According to ML-DFT (r2SCAN), Au1 Ir2 Ni3 Sn3 (P-62m) has an elastic modulus c<sub>12</sub> of 151 GPa.
According to ML-r2SCAN+rVV10, Cu3 H18 N4 O16 P4 Pb10 (P-1) has an elastic modulus c<sub>12</sub> of 26 GPa.
According to ML-DFT (r2SCAN), Cu2 Pd1 S4 (Fd-3m) has an elastic modulus c<sub>12</sub> of 91 GPa.
At the ML-r2SCAN+U level, Ca8Cr5V3O24 (P-1) shows an elastic modulus c<sub>12</sub> of 115 GPa.
At the ML-DFT (r2SCAN) level, Ca3 In1 Ir1 (Fmmm) shows an elastic modulus c<sub>12</sub> of 29 GPa.
According to ML-DFT (r2SCAN), Fe2 Mg3 Sn2 (R-3m) has an elastic modulus c<sub>12</sub> of 49 GPa.
According to ML-DFT (r2SCAN), Au2 Ca1 Ga4 La1 Ru2 (P4/nmm) has an elastic modulus c<sub>12</sub> of 69 GPa.
According to ML-r2SCAN+rVV10, La4 P2 Te3 (Pnma) has an elastic modulus c<sub>12</sub> of 36 GPa.
At the ML-DFT (r2SCAN) level, Ca1 Fe4 Ta1 (Immm) shows an elastic modulus c<sub>12</sub> of 65 GPa.
According to ML-DFT (r2SCAN), Li10 Ru3 Sc12 Zn6 (Cmmm) has an elastic modulus c<sub>12</sub> of 35 GPa.
At the ML-DFT (r2SCAN) level, In3 S3 Tl1 (Pnnm) shows an elastic modulus c<sub>12</sub> of 23 GPa.
According to ML-DFT (r2SCAN), Ca1 O4 Rh2 (Pmmn) has an elastic modulus c<sub>12</sub> of 89 GPa.
At the ML-DFT (r2SCAN) level, Ag1 Au2 Ti3 (P4/mmm) shows an elastic modulus c<sub>12</sub> of 71 GPa.
According to ML-r2SCAN+rVV10, Ga1 Mo1 Pd2 Te5 (Cm) has an elastic modulus c<sub>12</sub> of 33 GPa.
According to ML-DFT (r2SCAN), Ir2 Zn9 (Pc) has an elastic modulus c<sub>12</sub> of 100 GPa.
At the ML-DFT (r2SCAN) level, P7 Pd9 Sm2 Yb3 (P-6) shows an elastic modulus c<sub>12</sub> of 96 GPa.
According to ML-r2SCAN+U, F6 Ir1 Ni1 (R-3) has an elastic modulus c<sub>12</sub> of 14 GPa.
According to ML-DFT (r2SCAN), Ca1 La6 Sc1 (P4/mmm) has an elastic modulus c<sub>12</sub> of 12 GPa.
According to ML-DFT (r2SCAN), Al1 F6 Ir1 (R3) has an elastic modulus c<sub>12</sub> of 17 GPa.
At the ML-r2SCAN+rVV10 level, Cs2 P3 (Fmmm) shows an elastic modulus c<sub>12</sub> of 11 GPa.
According to ML-DFT (r2SCAN), Hf1 Mg1 Sr1 Zn10 (Pmmm) has an elastic modulus c<sub>12</sub> of 53 GPa.
At the ML-DFT (r2SCAN) level, MoCoGeAs (P21/m) shows an elastic modulus c<sub>12</sub> of 117 GPa.
At the ML-r2SCAN+U+rVV10 level, GaSeCl7 (P1) shows an elastic modulus c<sub>12</sub> of 6 GPa.
According to ML-r2SCAN+rVV10, C<sub>3</sub>H<sub>6</sub>AgNO<sub>5</sub> (P2<sub>1</sub>/c) has an elastic modulus c<sub>12</sub> of 20 GPa.
According to ML-DFT (r2SCAN), Co3 Ir1 Ni4 Ti8 (P-3m1) has an elastic modulus c<sub>12</sub> of 127 GPa.
According to ML-DFT (r2SCAN), Ag2 Ga2 Sr5 (Cmce) has an elastic modulus c<sub>12</sub> of 20 GPa.
According to ML-DFT (r2SCAN), La3Mg3PdGe2 (P-62m) has an elastic modulus c<sub>12</sub> of 36 GPa.
At the ML-DFT (r2SCAN) level, Cu2 Sr1 (P6/mmm) shows an elastic modulus c<sub>12</sub> of 49 GPa.
According to ML-DFT (r2SCAN), Mg5TiIn2 (Cmmm) has an elastic modulus c<sub>12</sub> of 31 GPa.
According to ML-DFT (r2SCAN), Nb1 Yb1 (Pm-3m) has an elastic modulus c<sub>12</sub> of 54 GPa.
At the ML-DFT (r2SCAN) level, Pd2 Ti3 (I4/mmm) shows an elastic modulus c<sub>12</sub> of 123 GPa.
According to ML-r2SCAN+rVV10, TaRhSe (Pmna) has an elastic modulus c<sub>12</sub> of 68 GPa.